Output of a DFT surrogate for possibly hypothetical materials:

At the ML-HSE06 hybrid DFT level, the (0001) face of rhombohedral B₂Ba₂O₆Sr [#166] (from the bulk band edges) shows a VBM depth below vacuum of 4.39 eV.